Surrogate-model predictions

Pd₄Se(100) (P4̄2₁c)/PtSb(101̄0) (P6₃/mmc); ML-estimated r2SCAN+rVV10; work of separation: 2.7 J/m²
SrSnO₃(001) (Pnma)/CaSnO₃(100) (Pnma); ML-estimated r2SCAN+rVV10; work of separation: 3.23 J/m²
MgO(100) (Fm3̄m)/ScAuSn(100) (F4̄3m); ML-estimated r2SCAN+rVV10; work of separation: 0.57 J/m²
interface between Ga(010) and GeO₂(101) (rutile type); ML-estimated r2SCAN+rVV10 (remark: this method failed a lab check: a work of adhesion's change between two substrates); work of separation: 1.74 J/m²
YSi(001) (Cmcm)/TaB(010) (Cmcm); ML-estimated r2SCAN+rVV10; work of separation: 3.27 J/m²
P4/nmm CuMnAs(100) on Cmcm Zr3AlN(010); ML-estimated r2SCAN+rVV10; work of separation: 3.17 J/m²
interface between Ce(001) and ilmenite-structured MgTiO₃(101̄4); ML-estimated r2SCAN+rVV10 (remark: this method failed a lab check: a work of adhesion's change between two substrates); work of separation: 1.69 J/m²
PaN(111) (Fm3̄m)/K₂SiF₆(111) (Fm3̄m); ML-estimated r2SCAN+rVV10 (remark: this method failed a lab check: work of separation); work of separation: 0.28 J/m²
PtGe₂(010) (Pnnm)/CdTe(100) (F4̄3m); ML-estimated r2SCAN+rVV10 (remark: this method failed a lab check: work of separation); work of separation: 0.63 J/m²
BiTi₈O₇(010) (Cmmm)/RhF₃(101̄4) (R3̄c); ML-estimated r2SCAN+rVV10 (remark: this method failed a lab check: work of separation); work of separation: 3.25 J/m²
TbZn(110) (Pm3̄m)/AuZn(111) (Pm3̄m); ML-estimated r2SCAN+rVV10; work of separation: 2.71 J/m²
MgTe₂(100) (Pa3̄)/SrCl₂(110) (Fm3̄m); ML-estimated r2SCAN+rVV10; work of separation: 0.25 J/m²
VNi₃(001) (I4/mmm)/FeAl₆(111) (Cmcm); ML-estimated r2SCAN+rVV10; work of separation: 4.35 J/m²
ZrB₂(101̄1) (P6/mmm)/Li₂O(111) (Fm3̄m); ML-estimated r2SCAN+rVV10 (remark: this method failed a lab check: work of separation); work of separation: 0.98 J/m²
BaI₂(100) (Pnma)/BaSe₃(001) (P4̄2₁m); ML-estimated r2SCAN+rVV10; work of separation: 0.57 J/m²
CoAsS(010) (Pca2₁)/BaTiO₃(100) (P4mm); ML-estimated r2SCAN+rVV10; work of separation: 0.74 J/m²